{"compound": "YMn₄Ga₄Al₄", "space_group": "I4/mmm", "method": "ML-r2SCAN meta-GGA", "imaginary part of the interband dielectric function at 5 eV": 11.0}
{"compound": "GaNi₃In₂", "space_group": "P-3m1", "method": "ML-r2SCAN meta-GGA", "imaginary part of the interband dielectric function at 3 eV": 9.6}
{"compound": "Pt₅O₂N₅", "space_group": "C2/m", "method": "ML-r2SCAN meta-GGA", "visible light transmittance of a 10 nm film [%]": 37.4}
{"compound": "N₃₄H₂₂F₄", "space_group": "P-1", "method": "ML-r²SCAN+SOC", "linear spin-splitting coefficient of the conduction band [eV Å]": 0.0000}
{"compound": "Mg₁₅Sc₄In₅Ni₆Ag₁₈", "space_group": "P4mm", "method": "ML-r2SCAN meta-GGA", "crystallographic density Dx [g/cm³]": 6.69}
{"compound": "CaZnAs₂O₇", "space_group": "P2₁/c", "method": "ML-r²SCAN shifted to the HSE06 gap", "Vd": 49.0}
{"compound": "Ba₂OTe(001) with a TiAl(110) overlayer", "method": "ML-r²SCAN+rVV10", "smallest cross-interface atomic separation [angstrom]": 2.95}
{"compound": "Y2Cu4RhSi3", "space_group": "P-4m2", "method": "ML-r2SCAN meta-GGA", "position of the lowest plasmon resonance [eV]": 16.0}